Estimates, from a fitted model

Columns: ML-estimated band gap [eV]; ML-estimated Debye characteristic temperature [K]; ML-estimated formation energy [eV per atom]; ML-estimated average atomic volume [Å³ per atom]; ML-estimated shear modulus G [GPa]
ZnAl6In24Te46, 1.19 164 -0.49 34.5 13.0
Ba3LaNb2.7Ru0.3O12, 2.55 377 -3.16 14.75 53
HfTeO (space group P4/nmm, No. 129), 1.26 223 -2.34 20.0 33.0
Ca1.73Sr0.27PbO4, 2.84 389 -2.40 13.91 57
Na2SiWO6 (space group R3, No. 146), 3.91 433 -2.51 12.02 43.0
Cd0.32Zn0.5O0.68Se0.5, 2.16 256 -1.14 17.60 24.4
MoO2.41F0.59 (space group Pm-3m, No. 221), 1.91 347 -2.09 13.92 41.4
AlGe0.05P0.95, 2.34 515 -0.75 20.5 46.5